Task: estimate the ML-r²SCAN+rVV10 result for Ba2HOCl [P3m1] (at 300 K).
Answer: lattice component of thermal diffusivity 3.23 mm²/s

Task: estimate the ML-r²SCAN result for WCo4Cu [F-43m].
Answer: imaginary part of the interband dielectric function at 1.25 eV 46.1

Task: estimate the ML-r²SCAN result for Zn5Ir [P-62m].
Answer: volume per atom 13.9 Å3/atom

Task: estimate the ML-r²SCAN result for BaCa2Zn6 [P6/mmm].
Answer: volume per atom 23.9 Å3/atom